A fitted model's guesses for known or invented materials:

We ran ML-r2SCAN on the (104) facet of Pt-Au-In compound PtAu2In3 in P4/mmm and found that its tensile surface stress averaged over directions is 1.75 N/m. We ran ML-r²SCAN+rVV10 on the (100) facet of N20H26Al16Zn2 in P-1 and found that its tensile surface stress averaged over directions is 0.31 N/m. We ran ML-r2SCAN on the (100) facet of titanium niobium carbide (TiNbC2) in I41/amd and found that its tensile surface stress averaged over directions is 2.97 N/m. We ran ML-r2SCAN on the (100) surface of LaIn2Al5 in Immm and found that its tensile surface stress averaged over directions is 1.65 N/m. When the (010) facet of tantalum rhenium boride (TaReB) in Ima2 is calculated with ML-r2SCAN, the tensile surface stress averaged over directions is 3.08 N/m. We ran ML-r2SCAN on the (211) facet of barium tetrafluoroborate in I213 and found that its tensile surface stress averaged over directions is 0.26 N/m. When the (010) facet of Pd-Au-Ga compound Pd8AuGa2 in C2/m is calculated with ML-r2SCAN, the tensile surface stress averaged over directions is 1.87 N/m. We ran ML-r2SCAN on the (100) facet of Y-Cu-Au compound Y9Cu23Au2 in Cmmm and found that its tensile surface stress averaged over directions is 0.88 N/m. When the (001) surface of Ca3RhBi3 in P21/m is calculated with ML-r2SCAN, the tensile surface stress averaged over directions is 0.57 N/m. When the (031) facet of cadmium metatantalate in Imm2 is calculated with ML-r2SCAN, the tensile surface stress averaged over directions is 0.82 N/m. When the (010) facet of Gd-Pt compound Gd3Pt in Pnma is calculated with ML-r2SCAN, the tensile surface stress averaged over directions is 0.45 N/m. When the (010) surface of La2NiO4 in Cmce is calculated with ML-r²SCAN+U, the tensile surface stress averaged over directions is 1.91 N/m. When the (010) facet of silver indium tin selenide (Ag2InSnSe4) in Pmn21 is calculated with ML-r²SCAN+rVV10, the tensile surface stress averaged over directions is 0.33 N/m. We ran ML-r2SCAN on the (0001) facet of silver technetium oxide (AgTcO3) in R-3c and found that its tensile surface stress averaged over directions is -0.71 N/m. We ran ML-r2SCAN on the (110) surface of Th4B3O in Cmmm and found that its tensile surface stress averaged over directions is 1.44 N/m. We ran ML-r2SCAN on the (21-34) facet of Sr-Sn compound Sr3Sn2 in R-3 and found that its tensile surface stress averaged over directions is 0.34 N/m. When the (021) surface of Ti6GaC4 in Cmcm is calculated with ML-r2SCAN, the tensile surface stress averaged over directions is 1.84 N/m. We ran ML-r2SCAN on the (112) facet of V-W-Ir compound V5W2Ir in I4/mmm and found that its tensile surface stress averaged over directions is 2.92 N/m. We ran ML-r2SCAN on the (10-10) facet of magnesium yttrium nickel arsenide (MgYNi2As2) in P-3m1 and found that its tensile surface stress averaged over directions is 0.34 N/m. We ran ML-r2SCAN on the (0001) facet of Mg-Ag-Zn compound Mg4AgZn2 in R-3m and found that its tensile surface stress averaged over directions is 0.76 N/m. We ran ML-r2SCAN on the (11-1) facet of palladium telluride (PdTe3) in P2/m and found that its tensile surface stress averaged over directions is 0.77 N/m. When the (10-10) surface of Yb3CuC2 in P63/mmc is calculated with ML-r2SCAN, the tensile surface stress averaged over directions is 0.54 N/m. When the (001) facet of titanium triselenide in P21/m is calculated with ML-r²SCAN+rVV10, the tensile surface stress averaged over directions is 0.01 N/m. When the (110) surface of Ca7TlSn14Pb in Pm is calculated with ML-r2SCAN, the tensile surface stress averaged over directions is 0.59 N/m. When the (010) surface of C22H36N4O8 in P-1 is calculated with ML-r2SCAN, the tensile surface stress averaged over directions is 0.10 N/m. We ran ML-r2SCAN on the (10-14) surface of CaGa2 in R-3m and found that its tensile surface stress averaged over directions is 0.95 N/m. We ran ML-r2SCAN on the (211) facet of Li2AgSbS4 in I-4 and found that its tensile surface stress averaged over directions is 0.12 N/m. When the (010) facet of ordered TiGe0.25Si0.75 in P21/m is calculated with ML-r2SCAN, the tensile surface stress averaged over directions is 2.03 N/m. When the (01-12) facet of Sc-Ni compound Sc13Ni3 in R-3c is calculated with ML-r2SCAN, the tensile surface stress averaged over directions is 0.93 N/m. We ran ML-r2SCAN on the (10-10) surface of Fe2C in P-31m and found that its tensile surface stress averaged over directions is 1.32 N/m. When the (10-10) facet of Al2(TeO3)3 in P63/m is calculated with ML-r2SCAN, the tensile surface stress averaged over directions is 0.16 N/m. We ran ML-r2SCAN on the (101) facet of Mn-Pd-Hf compound MnPdHf2 in P4/mmm and found that its tensile surface stress averaged over directions is 1.84 N/m.